formula, space group, method, E_f [eV atom⁻¹]
K6Sr2Pa3AlTe12, Pmm2, ML-DFT-r2SCAN, -1.3
Lu4Be3O9, P21/c, ML-DFT-r2SCAN, -3.5
Li2PdP2O7, Imma, ML-r2SCAN+U, -2.2
Ti4ZrC4, C2/m, ML-DFT-r2SCAN, -0.9
Hf2MnV2ZnPt2O15, P-1, ML-r2SCAN+U, -2.2
C16H13Br5CoN4, P-1, ML-r2SCAN+rVV10, -0.1
Mg4P6N12Te, R3m, ML-DFT-r2SCAN, -0.9
HfTiPt6, P63/mmc, ML-DFT-r2SCAN, -1.0
UBe8Sb2Y4, Immm, ML-DFT-r2SCAN, -0.4
SmCoB5O10, P21/c, ML-r2SCAN+U, -2.8
Ba3CuF7, P-62m, ML-DFT-r2SCAN, -3.6
Y2Co2Se5, Imm2, ML-r2SCAN+rVV10, -1.3
Tl3PuS3, P21/m, ML-r2SCAN+rVV10, -1.0
SbAl2Se3, P21, ML-DFT-r2SCAN, -0.7
Y2Sc10Ge2Sb2C3, Cmcm, ML-DFT-r2SCAN, -0.8
Na16ZnO2(CN2)7, C2/m, ML-r2SCAN+rVV10, -0.7
SrCoO2, C2, ML-DFT-r2SCAN, -2.0
Cd3Co2P2, Cmcm, ML-DFT-r2SCAN, -0.2
Pu2Cu2Ag4IrO14, C2/m, ML-DFT-r2SCAN, -1.2
Ca4Ge6As2Pd7Rh, P4/mmm, ML-DFT-r2SCAN, -0.7
VNiGa, I4mm, ML-DFT-r2SCAN, -0.3
Ca2H3I, Pc, ML-r2SCAN+rVV10, -0.9
KGaThCl6, P42nm, ML-r2SCAN+rVV10, -2.1
Zr2PdCu3In2, P-4m2, ML-DFT-r2SCAN, -0.4
RbSc2F7, Cmmm, ML-r2SCAN+rVV10, -3.9
Ta7Hg8S8, P3m1, ML-DFT-r2SCAN, -0.7
Fr2Cs3VBi2O12F6, C2/m, ML-DFT-r2SCAN, -1.8
Sc4TaNb3(VO4)8(SO4)4, P1, ML-r2SCANh, -2.6
YWInP, P21/m, ML-DFT-r2SCAN, -0.7
Au6Ti2B, Fm-3m, ML-DFT-r2SCAN, -0.2
Ta9Ga6Co2Cu, Immm, ML-DFT-r2SCAN, -0.2
Ca5Mg5Au6, C2, ML-DFT-r2SCAN, -0.7